## NaCl-type LiI (100)/palmierite-type Ba3V2O8 (0001)
ML-r2SCAN+rVV10 with HSE06 band edges results
Ec(LiI) - Ec(Ba3V2O8): 1.10 eV

## tetragonal MgH2 (100)/hexagonal BaAgSb (11-20)
ML-r2SCAN+rVV10 with HSE06 band edges results
Ec(MgH2) - Ec(BaAgSb): 1.12 eV

## trigonal CaMg2N2 (0001)/orthorhombic KCuO2 (110)
ML-r2SCAN+rVV10 with HSE06 band edges results
Ec(CaMg2N2) - Ec(KCuO2): 2.62 eV

## orthorhombic Si2N2O (110)/cubic FeS2 (100)
ML-r2SCAN+rVV10 with HSE06 band edges results
Ec(Si2N2O) - Ec(FeS2): 3.80 eV